Estimates for ideal, clean interfaces

1. Cu (110) on a Bi$_2$Ru$_2$O$_7$ (100) substrate: ML-estimated r²SCAN+rVV10 interfacial work of separation 2 J/m^2
2. ReB$_2$ (10$\bar{1}$0) (rhenium diboride type) with a Ca (001) overlayer: ML-estimated r²SCAN+rVV10 (remark: this method has passed no lab check, and failed one on pairs that react) interfacial work of separation 2.9 J/m^2
3. Ta$_2$N (10$\bar{1}$0) on a TiSi$_2$ (001) [Fddd] substrate: ML-estimated r²SCAN+rVV10 interfacial work of separation 3.7 J/m^2
4. Ti$_3$AlN (100) on an Al$_4$CO$_4$ (010) substrate: ML-estimated r²SCAN+rVV10 (remark: this method failed a lab check: work of separation) interfacial work of separation 1.1 J/m^2
5. Y(0001) on Ga-ended Ti2GaC(0001) (211 MAX structure): ML-estimated r²SCAN+rVV10 (remark: this method has passed no lab check, and failed one on pairs that react) interfacial work of separation 3.2 J/m^2
6. CaTiO$_3$ (010) on a LaCuOSe (102) substrate: ML-estimated r²SCAN+rVV10 interfacial work of separation 1.2 J/m^2
7. R32 Ni3Se2(10-11) on I-42d MgSiAs2(101): ML-estimated r²SCAN+rVV10 (remark: this method failed a lab check: work of separation) interfacial work of separation 0.9 J/m^2
8. Pnma Nb2C(201) on Pm-3m LaSn3(100): ML-estimated r²SCAN+rVV10 interfacial work of separation 2.7 J/m^2